Throughout this document, values are a machine-learned model's estimates of what the named functional would produce, not calculations or measurements. Some random noise has been added.

We consider In(101)/ScPO4(100) (zircon structure) with 0.77 ML of B between film and substrate (remark: this method failed a lab check: a work of adhesion's change between two substrates), for which the ML-r2SCAN+rVV10 separation energy per unit area (after relaxation, impurity kept on the side that minimizes the energy) is 0.4 J/m2.
The ML-r2SCAN functional places the energy of segregation (dopant at the optimal interface site minus dopant in the semiconductor) for the Te_Ge substitutional defect at the buried interface of Zr2Si-covered Ge(111) (remark: an idealized interface) at -2.2 eV.
The ML-r2SCAN prediction for the separation energy per unit area (after relaxation, impurity kept on the side that minimizes the energy) of Mo(110) in contact with rock salt-type ZrN(110) across an interface containing 1.2e15 atoms/cm² of Mn (remark: not checked against measurements) is 4.22 J/m².
If ML-HSE06 is used for a defect pair in bulk 2H-MoS2 with a single Ru interstitial next to Cl on the S sublattice, the resulting neutral-pair binding energy (positive when the pair is more stable than its separate neutral parts) is -0.1 eV.
The ML-r2SCAN+rVV10 work of separation (relaxed, with the impurity staying on whichever surface gives the lower energy) for the CuAu(101)/B-ended NbB2(0001) (aluminium diboride structure) boundary decorated with 1.2e15 atoms/cm² of C (remark: this method has passed no lab check, and failed one on pairs that react) is 1.0 J/m2.
Turning to Pt at a site normally held by Hf and In occupying one Hf site on neighbouring sites in Hf0.5Zr0.5O2 in hafnia's polar orthorhombic form, with Hf and Zr in alternate (001) planes, the ML-HSE06 binding energy (neutral pair relative to its separate neutral parts, positive if bound) amounts to about 0.51 eV.
For an extra Fe atom between lattice sites immediately neighbouring Co at a site normally held by Ge in quartz-type GeO2, we find the ML-HSE06 neutral binding energy (referenced to the two isolated neutral defects, positive if pairing is favoured) to be 5.2 eV.
The ML-HSE06 pair binding energy (neutral charge states, negative if unbound) for SiGe (F-43m) containing the Au_Ge substitutional defect and a single Au atom replacing Ge as nearest neighbours is 0.7 eV.
The pair dissociation energy (energy needed to split the neutral pair into isolated neutral defects) obtained with ML-HSE06 for F substituting for Si and S at an interstitial site on neighbouring sites in SiGe is 2.8 eV.
ML-HSE06 predicts the association energy (energy released on pairing, with all species neutral) for a defect pair in cuprite Cu2O with the W_i defect next to a single Ti interstitial to be 1.42 eV.
As for Se substituting for Si at the buried interface of Sc5Si3-covered SiGe(001) (remark: an idealized interface), the interface segregation energy (referenced to the dopant inside the semiconductor, negative if the best interface site attracts it) with ML-r2SCAN comes out at about -3.39 eV.
With exchange and correlation described by ML-HSE06, the pairing energy (isolated neutral defects minus neutral pair, positive if bound) for the Re-on-Ga substitution as a nearest neighbour of Ba at a site normally held by Ga in GaN is 1.3 eV.
